Estimates, from a fitted model

Table. ML-estimated band gap [electronvolts].
P-3m1 Hf0.98Fe0.02Se2, 1.20
BaRh2P2O7, 2.20
Cs3Sb0.25Bi1.75Br9, 2.54
KTbSiS4, 3.54
P21 EuH2BrO5, 3.06
Al0.44Ga0.56N, 4.39
Ge0.17Pb0.83S, 1.33
Zr5Ge2O14, 5.37